# Neural-network predictions for materials that may not exist

[ML-r2SCAN+rVV10] a-Si₀.₉₁H₀.₀₉ (density 3.457 g/cm³) (remark: a learned potential made the glass): Young's modulus of elasticity = 206 GPa
[ML-r2SCAN+rVV10] NaTl₄Cl₅ (space group C2/m): electron effective mass m* = 0.48 m_0
[ML-r2SCAN+rVV10] Ru(0001) contact to ML InSe: ideal work of separation (unrelaxed) = 1.46 J m⁻²
[ML-r²SCAN] Ni₅PtZn₂ (space group P-4m2), Va(Zn)⁰ center, Zn-rich: formation enthalpy = 2.12 eV